Estimated by a model fitted to DFT

Task: estimate the ML-estimated hybrid DFT (HSE06) result for Ba on Hf's site next to interstitial Cr in HfO2 (space group Pca21) (remark: shallow levels aren't counted).
Answer: (+1/0) level relative to the valence band maximum 2.56 eV

Task: estimate the surrogate hybrid DFT (HSE06) result for the Ti_Si–C_Si complex in 4H-SiC (remark: shallow levels aren't counted).
Answer: (0/-1) level relative to the valence band maximum 2.83 eV